Estimated by a model fitted to DFT

## Pnma LaLuO3(100) on Pm-3m CsPbCl3(110)
ML-predicted r2SCAN+rVV10 results
work of separation per unit area: 0.8 J m⁻²

## Pt2Si(100) on top of TaNi2(001)
ML-predicted r2SCAN+rVV10 results
work of separation per unit area: 3.9 J m⁻²

## Fm-3m TaN(100) on R-3m CsICl2(01-12)
ML-predicted r2SCAN+rVV10 results
remark: this method failed a lab check: work of separation
work of separation per unit area: 1.4 J m⁻²

## ZrSiS(001) on top of Bi2Se3(0001)
ML-predicted r2SCAN+rVV10 results
remark: this method failed a lab check: work of separation
work of separation per unit area: 0.3 J m⁻²

## Im-3m W(110) on R-3m B6As(01-12)
ML-predicted r2SCAN+rVV10 results
remark: this method failed a lab check: work of separation
work of separation per unit area: 3.9 J m⁻²

## B6P(10-11) on top of Cu2O(110)
ML-predicted r2SCAN+rVV10 results
work of separation per unit area: 1.9 J m⁻²

## P-31m Ta2N(11-2-1) on R-3m KNdTe2(10-11)
ML-predicted r2SCAN+rVV10 results
remark: this method failed a lab check: work of separation
work of separation per unit area: 1.1 J m⁻²

## HfTe5(010) on top of Pt3Te4(0001)
ML-predicted r2SCAN+rVV10 results
work of separation per unit area: 0.3 J m⁻²

## I4/mcm TiSb2(101) on C2/m TaAs2(20-1)
ML-predicted r2SCAN+rVV10 results
work of separation per unit area: 1.8 J m⁻²

## Ru(0001) on top of TmIn3(110)
ML-predicted r2SCAN+rVV10 results
work of separation per unit area: 3 J m⁻²

## Ni3B(010) on top of NdHg(100)
ML-predicted r2SCAN+rVV10 results
work of separation per unit area: 3.7 J m⁻²

## I41md NbP(001) on P6/mmm YCo5(0001)
ML-predicted r2SCAN+rVV10 results
work of separation per unit area: 4.2 J m⁻²

## WC(10-10) on top of Rh2P(111)
ML-predicted r2SCAN+rVV10 results
work of separation per unit area: 3.8 J m⁻²

## Pbcn W2C(010) on Fd-3m ZrW2(111)
ML-predicted r2SCAN+rVV10 results
work of separation per unit area: 5.7 J m⁻²

## TaRu(111) on top of InGaAs2(001) [zincblende (100)]
ML-predicted r2SCAN+rVV10 results
remark: this method failed a lab check: work of separation
work of separation per unit area: 3 J m⁻²

## Ti3AlC2(0001) on top of RuGa2(001)
ML-predicted r2SCAN+rVV10 results
remark: this method failed a lab check: work of separation
work of separation per unit area: 4.4 J m⁻²

## CuAu(101)/YF3(010) interface
ML-predicted r2SCAN+rVV10 results
remark: this method failed a lab check: a work of adhesion's change between two substrates
interface separation energy: 0.4 J m⁻²

## TiN(001)/Na2O(110) interface
ML-predicted r2SCAN+rVV10 results
remark: this method failed a lab check: a work of adhesion's change between two substrates
interface separation energy: 1.1 J m⁻²

## CrB(111) on top of TiSi2(001) [Cmcm]
ML-predicted r2SCAN+rVV10 results
work of separation per unit area: 3.4 J m⁻²

## Pm-3n V3Si(100) on Fm-3m HfC(100)
ML-predicted r2SCAN+rVV10 results
work of separation per unit area: 3.5 J m⁻²

## MnPt(001) on top of CoGe2(111)
ML-predicted r2SCAN+rVV10 results
work of separation per unit area: 3.5 J m⁻²

## AgScSe2(0001) on top of hexagonal Si3N4(0001)
ML-predicted r2SCAN+rVV10 results
work of separation per unit area: 1.5 J m⁻²

## YPd3(111) on top of CaPtF6(01-12)
ML-predicted r2SCAN+rVV10 results
remark: this method failed a lab check: work of separation
work of separation per unit area: 1.3 J m⁻²

## Bi2Se3(0001) on top of SrGa4O7(110)
ML-predicted r2SCAN+rVV10 results
work of separation per unit area: 0.4 J m⁻²